Surrogate-model predictions

| crystal | symmetry | system | method | result |
|---|---|---|---|---|
| diamond-cubic Ge | Fd-3m | interstitial Ge next to interstitial K | surrogate HSE06 | binding energy (positive if they attract) (Ge_i(0) + K_i(+1) → Ge_i–K_i(+1)) 0.46 eV |
| monoclinic HfO2 | P21/c | Sc on Hf's site next to interstitial N | ML-predicted HSE06 | binding energy (positive if they attract) (between neutral defects) 2.57 eV |
| beta-Ga₂O₃ | C2/m | Gaᵢ–Mo_Ga pair | surrogate HSE06 | binding energy (positive if they attract) (Mo_Ga(0) + Ga_i(+2) → Mo_Ga–Ga_i(+2)) 0.87 eV |
| diamond (C) | - | Kᵢ–N_C pair | surrogate HSE06 | binding energy (positive if they attract) (between neutral defects) 3.38 eV |
| CdTe (cadmium telluride) | - | I_Te–I_Te pair | ML-HSE06 | binding energy (positive if they attract) (Fermi level at mid-gap) -0.21 eV |
| HfSiO₄ | I4₁/amd | S_O–P_O pair | ML-predicted HSE06 | binding energy (positive if they attract) (between neutral defects) 0.65 eV |
| anatase (TiO₂) | - | Si_O–Hf_Ti pair | ML-HSE06 | binding energy (positive if they attract) (Hf_Ti(0) + Si_O(0) → Hf_Ti–Si_O(0)) -0.09 eV |
| 4H-SiC | - | Pd_C–Ca_Si pair | ML-estimated HSE06 | binding energy (positive if they attract) (Fermi level at mid-gap) 2.06 eV |
| Si | - | Cl_Si–Bi_Si pair | ML-estimated HSE06 | binding energy (positive if they attract) (Bi_Si(+1) + Cl_Si(0) → Bi_Si–Cl_Si(+1)) 1.24 eV |
| AlN (aluminum nitride) | - | V_N–N_Al pair | ML-predicted HSE06 | binding energy (positive if they attract) (Fermi level at the valence band's top) -0.66 eV |
| GaAs (gallium arsenide) | - | Si_As–Na_Ga pair | ML-estimated HSE06 | binding energy (positive if they attract) (Na_Ga(-1) + Si_As(-1) → Na_Ga–Si_As(-2)) -0.15 eV |
| InGaZnO4 | P2/m | Li on Zn's site next to Ti on Ga's site, an ordered alloy | surrogate HSE06 | binding energy (positive if they attract) (Fermi level at the conduction band's bottom) 0.5 eV |
| MgO (magnesium oxide) | - | defect pair of an interstitial vanadium atom and a substitutional titanium impurity at the magnesium site | ML-HSE06 | binding energy (positive if they attract) (Ti_Mg(0) + vanadium_i(0) → Ti_Mg–vanadium_i(0)) 0.92 eV |
| rhombohedral LaAlO₃ | R-3c | I_O–C_O pair | surrogate HSE06 | binding energy (positive if they attract) (C_O(0) + I_O(+1) → C_O–I_O(+1)) 0.94 eV |
| GaP (gallium phosphide) | - | N_P–Cd_Ga pair | estimated HSE06 | binding energy (positive if they attract) (between neutral defects) 0.41 eV |
| hexagonal La₂O₃ | P-3m1 | Niᵢ–Clᵢ pair | estimated HSE06 | binding energy (positive if they attract) (Cl_i(-1) + Ni_i(-2) → Cl_i–Ni_i(-3)) 0.36 eV |
| GaN (gallium nitride) | - | Hf_Ga–C_Ga pair | estimated HSE06 | binding energy (positive if they attract) (C_Ga(+1) + Hf_Ga(+1) + 2 e⁻ → C_Ga–Hf_Ga(0)) 0.73 eV |
| cuprite Cu₂O | - | Nᵢ–Sb_Cu pair | surrogate HSE06 | binding energy (positive if they attract) (between neutral defects) 1.15 eV |
| monoclinic ZrO2 | P21/c | interstitial Cu next to interstitial Li | ML-predicted HSE06 | binding energy (positive if they attract) (Cu_i(-1) + Li_i(+1) → Cu_i–Li_i(0)) 0.62 eV |
| α-Al2O3 | R-3c | C on O's site next to interstitial O | ML-predicted HSE06 | binding energy (positive if they attract) (C_O(-2) + O_i(-2) → C_O–O_i(-4)) -0.45 eV |
| bixbyite In₂O₃ | - | Mnᵢ–V_O pair | ML-estimated HSE06 | binding energy (positive if they attract) (v_O(+2) + Mn_i(+2) → v_O–Mn_i(+4)) -1.06 eV |
| CuAu-I ordered InGaAs₂ | P-4m2 | Niᵢ–Zn_Ga pair, alloy with ordered site occupancy | ML-estimated HSE06 | binding energy (positive if they attract) (Zn_Ga(-1) + Ni_i(+1) → Zn_Ga–Ni_i(0)) 0.49 eV |
| rutile GeO₂ | - | Sr_Ge–Cd_Ge pair | ML-estimated HSE06 | binding energy (positive if they attract) (Cd_Ge(-1) + Sr_Ge(0) → Cd_Ge–Sr_Ge(-1)) 1.04 eV |
| ceria (CeO₂) | - | Mg_Ce–Al_Ce pair | surrogate HSE06 | binding energy (positive if they attract) (Al_Ce(0) + Mg_Ce(0) → Al_Ce–Mg_Ce(0)) 1.13 eV |